# Estimates from a network trained on simulations for materials that may not exist (not calculations)

| crystal | symmetry | system | functional | thermal diffusivity due to phonons [mm²/s] |
|---|---|---|---|---|
| La2O2Se | P-3m1 | at 300 K | ML-r2SCAN | 5.7 |
| Ni2O3 (nickel(III) oxide) | P-1, #2 | 300 K | ML-r2SCAN+U | 4.2 |
| MnCrP2O7 | C2, #5 | 300 K | ML-r2SCAN+U | 1.06 |
| SnMg6SrS4O4 | P1, #1 | 300 K | ML-r2SCAN | 1.24 |
| B2(CN2)3 | C2/m | at 300 K | ML-r2SCAN | 9.2 |
| La2OS2 | Ibam, #72 | 300 K | ML-r2SCAN+rVV10 | 1.99 |
| Al2AsSb | P-4m2 | at 300 K | ML-r2SCAN | 35.6 |
| TaCsN2 | Fd-3m, #227 | 300 K | ML-r2SCAN | 2.08 |
| SmBi3O6 | R3 | at 300 K | ML-r2SCAN | 0.73 |
| NiZnAs2O7 | P222_1, #17 | 300 K | ML-r2SCAN+U | 1.08 |
| BaCu2O5 | Pmmn, #59 | 300 K | ML-r2SCAN+U | 2.03 |
| BaMgZnF6 | P21 | at 300 K | ML-r2SCAN | 0.56 |
| GdBiO3 | R3c | at 300 K | ML-r2SCAN | 1.43 |
| In5CS2N2F | C2, #5 | 300 K | ML-r2SCAN+rVV10 | 2.58 |
| Sc10Lu3Dy2I3Br2O20 | P4/mmm, #123 | 300 K | ML-r2SCAN | 2.55 |
| TiO5Se | P4/n, #85 | 300 K | ML-r2SCAN+U+rVV10 | 2.68 |
| Ru4In4O11 | P1, #1 | 300 K | ML-r2SCAN | 1.41 |
| BiMnMg2O6 | P1, #1 | 300 K | ML-r2SCAN+U | 2.62 |
| Ni2CaO4 | P2/c, #13 | 300 K | ML-r2SCAN+U | 2.74 |
| Bi2BaYbK2 | P-1, #2 | 300 K | ML-r2SCAN+rVV10 | 0.76 |
| V2ZrMgO6 | P1, #1 | 300 K | ML-r2SCAN+U | 3.34 |
| Sn2CrSbO8 | P2 | at 300 K | ML-r2SCAN+U | 8.9 |
| Ti4SeN6O26 | P1 | at 300 K | ML-r2SCAN+U | 0.49 |
| Mn2ZrGe4O12 | Pc, #7 | 300 K | ML-r2SCAN | 1.63 |